1. Ni₂Rh₄IrPt [No. 123], (103) facet: ML-DFT (r2SCAN) surface energy 2.29 J/m2